Estimates, from a fitted model

Columns: ML-estimated elastic constant C44 [GPa]; ML-estimated volume per atom [Å³]
Cu2.9492Al0.8815Sn0.0273Be0.142 80 12.41
CdSnB2Sb4 45.3 24.7
GePt3 (Pm-3m) 69 14.79
LiClO3 (lithium chlorate) 13.4 12.67
HoCo2Mg2C 42.3 15.61
AlSi2 40.2 17.44
TeF6 (tellurium hexafluoride) 5.7 15.23
Zn0.42Co0.58O 62 10.12
CsCuF3 16.7 16.98
K2Sr3SeBr12 8.2 33.2
Fe2Se3 (iron(III) selenide) (R-3c) 36.8 17.93
Ti0.8V0.2 44.1 16.77
Ni3.04Al0.88Ta0.0792I0.0008 (Pm-3m) 129 11.45
Ir2Rh (I4/mcm) 232 13.98
Zn2Sn 28.1 20.9
CdAg2I4 8.1 36.6
Ni0.4Sc0.6 24.7 18.30
HoPOsO6 60 12.22
Fe0.12Ni0.88 (Fm-3m) 129 11.03
ReNi2 144 12.09
Li2AlFe2P3 41.3 14.75
MgFe (Pm-3m) 48.4 16.07
CdCl (cadmium monochloride) 10.3 25.8
CuAgF3 20.9 12.42
Pd0.9Ir0.1 88 14.65
RbZnH3 (Pm-3m) 16.6 15.57
Cu0.97Au0.03 75 11.94
MnCo2O3 67 10.22
ErPt2Au 79 17.52
NaCr2Ag3O8 14.4 13.86
Mn0.4Cr0.6 99 12.13
Y2Al3Fe 61 19.40